Machine-learning estimates, not calculations

With estimated HSE06, we obtain for interstitial O beside S in place of one Si atom in 4H-SiC a neutral complex dissociation energy of 2.47 eV.